Surrogate-model predictions

cubic iridium(110) on top of trigonal GST(0001) by ML-r²SCAN+rVV10 (remark: this method failed a lab check: work of separation) => ideal work of separation 2.13 J/m²
cubic TmAu(110) on top of cubic TiW(100) [bcc (100)] by ML-r²SCAN+rVV10 => ideal work of separation 2.91 J/m²